A fitted model's guesses for real and hypothetical materials (not first-principles results)

amorphous In56Cu25Zn19 oxide
functional: ML-r2SCAN+rVV10
remark: a learned potential made the glass
mean cationic coordination number ⟨CN⟩: 5.1

amorphous Al₀.₆₂Si₀.₂₂Y₀.₀₈Hf₀.₀₈Ox
functional: ML-r2SCAN+rVV10
remark: a learned potential made the glass
mean cationic coordination number ⟨CN⟩: 4.7

amorphous Ta₀.₅₇Si₀.₄₃Ox
functional: ML-r2SCAN+rVV10
remark: a learned potential made the glass
mean cationic coordination number ⟨CN⟩: 4.8

amorphous HfYLuOx (Hf:Y:Lu = 83:12:5)
functional: ML-r2SCAN+rVV10
remark: a learned potential made the glass
mean cationic coordination number ⟨CN⟩: 6.4

amorphous TeLaOx (Te:La = 88:12)
functional: ML-r2SCAN+rVV10
remark: a learned potential made the glass
mean cationic coordination number ⟨CN⟩: 4.5

amorphous Hf₀.₅₈Nb₀.₄₂Ox
functional: ML-r2SCAN+rVV10
remark: a learned potential made the glass
mean cationic coordination number ⟨CN⟩: 6.2

amorphous Si₀.₅₄Na₀.₂₄Ba₀.₂₂Ox
functional: ML-r2SCAN+rVV10
remark: a learned potential made the glass
mean cationic coordination number ⟨CN⟩: 5.0

amorphous Ti₀.₄₆Ta₀.₂₈Al₀.₂₆Ox
functional: ML-r2SCAN+rVV10
remark: a learned potential made the glass
mean cationic coordination number ⟨CN⟩: 5.3

amorphous In₀.₄₂Sn₀.₃₅Si₀.₂₃Ox
functional: ML-r2SCAN+rVV10
remark: a learned potential made the glass
mean cationic coordination number ⟨CN⟩: 5.3

amorphous Ta₀.₅₈Hf₀.₃₃Si₀.₀₉Ox
functional: ML-r2SCAN+rVV10
remark: a learned potential made the glass
mean cationic coordination number ⟨CN⟩: 5.7

amorphous Zr₀.₅Al₀.₄La₀.₁Ox
functional: ML-r2SCAN+rVV10
remark: a learned potential made the glass
mean cationic coordination number ⟨CN⟩: 5.8

amorphous P57Sn27Ga9Zn7 oxide
functional: ML-r2SCAN+rVV10
remark: a learned potential made the glass
mean cationic coordination number ⟨CN⟩: 4.6